# Output of a DFT surrogate for known or invented materials (not simulated directly)

ML-r2SCAN gives the La4CuO5 (110) surface (I4) a γ_surf of 0.77 J m-2. ML-r2SCAN gives the Ni8Pt2Sn (131) surface (C2/m) an E_vac − EF of 4.86 eV. ML-r2SCAN+rVV10 predicts that a-Al0.54Si0.24Ga0.12Te0.1O1.67 (remark: a learned potential made the glass) has a tensile modulus of 102 GPa. ML-r2SCAN gives SrPtIn5 (P4/mmm) a shear modulus of 29.7 GPa. ML-HSE06 + SOC gives In0.1875Al0.8125P/In0.4375Al0.125Ga0.4375P on GaAs(001) (remark: this method failed a lab check) a valence-band edge of the first layer above that of the second layer of -0.29 eV. ML-r2SCAN gives the (111) surface of Ca5Zn11Ga6Pt2 (Pmmm) a r²SCAN adsorption energy of C of 2.95 eV. ML-r2SCAN gives the IrZn4C3 (010) surface (Pc) an E_vac − EF of 4.39 eV. ML-HSE06 predicts that the (11-1) surface plane of YScO2(O2) (P2/c) (from the bulk band edges) has an IP of 6.97 eV. ML-HSE06 + SOC gives an In0.8125Al0.125Ga0.0625As/Cd0.6875Hg0.3125Se heterostructure on Zn0.5625Mg0.4375Te(110) (remark: this method failed a lab check) a valence-band edge of the first layer above that of the second layer of 0.57 eV. ML-r2SCAN, from the Fermi surface predicts that Ta6Ti3Cr18CuNi (I41/amd) has a directionally averaged Drude plasma energy of 2.66 eV. ML-r2SCAN gives CoRh4Sn5 (P4/mmm) a Drude plasma frequency of 4.09 eV. ML-r2SCAN predicts that CaEu6Ta4NbO20 (P21/c) has a formation energy of -3.33 eV per atom. ML-r2SCAN gives Ir2Ru3 (Immm) an estimated Eg of 0.00 eV. ML-r2SCAN predicts that paired Co-on-Sn and Sn-on-Co antisites in Y14Mn3Co13Sn46 (P-3m1) (charge: 0) has an energy cost of swapping two nearby atoms of 1.69 eV. ML-r2SCAN predicts that a stack with P oxide between amorphous SiO2 and amorphous HfO2 at a coverage of 10.9×10¹⁴ cations/cm² (remark: a learned potential made the glass; this method failed a lab check; the HfO2 is largely crystalline) has a Vt shift of -0.478 V. ML-r2SCAN+U+rVV10 predicts that ordered Na1.75Li0.25WBr4F2 (C2/m) has a hole mass of 7.0 mₑ. ML-r2SCAN predicts that amorphous Se oxynitride with 12% N (remark: a learned potential made the glass) has an E_form of -1.30 eV per atom. ML-r2SCAN with hybrid band edges predicts that the 1L MoS2–Sc0.8B0.2O2.06N0.23 interface (remark: a learned potential made the glass; this method failed a lab check) has a conduction band offset (barrier for electrons) of 2.07 eV. ML-r2SCAN+rVV10 with HSE06 band edges predicts that the interface between Os (0001) and litharge-type SnO (001) has a Schottky barrier to the conduction band of -0.11 eV. ML-r2SCAN predicts that O3AlSi2 (Cmmm) has a formation energy of -2.27 eV per atom. ML-r2SCAN predicts that K3SiO4 (P-1) (T = 300 K) has a kL (no isotope scattering) of 1.13 W/m-K. ML-PBEsol gives SrMgZn3Cu2Rh4 (P6/mmm) an incompressibility of 125 GPa. ML-r2SCAN predicts that Tutton salt Rb2Mn(SO4)2·6H2O has an estimated Eg of 3.60 eV. ML-r2SCAN predicts that amorphous SiO2/HfO2 with an oxide layer of 50% Po and 50% Zr (remark: a learned potential made the glass; this method failed a lab check; the HfO2 is largely crystalline) has a Vt shift of -0.679 V.